Values estimated by a neural network for known or invented materials (not first-principles results)

When neodymium sesquioxide (Nd2O3) [C2/m] is calculated with ML-r²SCAN, the α_V/3 at 300 K is 9 10⁻⁶/K. We ran ML-r²SCAN with HSE06's shift on aluminum zirconium oxynitride glass (Zr/(Al+Zr) = 0.19, N/(N+O) = 0.35) (remark: a learned potential made the glass; this method failed a lab check) and found that its predicted Tauc gap energy E_T is 4.0 eV.